Surrogate-model predictions

Compound	System	Method	Result
bcc Nb	vacancy-assisted Cr on Nb sites (with V_Nb)	ML-estimated r2SCAN	activation energy for migration 1.04 eV
θ-Al2O3	+1 state of interstitially diffusing Cr	ML-estimated r2SCAN	energy barrier for diffusion (excluding formation) 0.43 eV